## Ca5Zn2Al [P42/mmc]
ML-r2SCAN results
wavelength at the reflectance minimum: 512 nm

## MgMnB2 [I-4m2]
ML-r2SCAN results
wavelength at the reflectance minimum: 486 nm

## Tb5Al5Si3Ir3C2 [No. 193]
ML-r2SCAN results
wavelength at the reflectance minimum: 518 nm

## YCuGe2 [P4/nmm]
ML-r2SCAN results
wavelength at the reflectance minimum: 457 nm

## Er5P3Si [No. 193]
ML-r2SCAN results
wavelength at the reflectance minimum: 579 nm

## WNi3Pt4 [No. 139]
ML-r2SCAN results
wavelength at the reflectance minimum: 568 nm

## SrMg6Ni5Bi6As4 [No. 129]
ML-r²SCAN+rVV10 results
wavelength at the reflectance minimum: 499 nm

## Sc2Au4IrIn [No. 166]
ML-r2SCAN results
wavelength at the reflectance minimum: 479 nm

## ordered Cu3In0.2Al0.8 [No. 123]
ML-r2SCAN results
wavelength at the reflectance minimum: 527 nm

## SnY4Zn5 [No. 69]
ML-r2SCAN results
wavelength at the reflectance minimum: 448 nm

## La3CoNi2 [No. 65]
ML-r2SCAN results
wavelength at the reflectance minimum: 518 nm

## ZrCo3SbMo2Ir5 [No. 139]
ML-r2SCAN results
wavelength at the reflectance minimum: 572 nm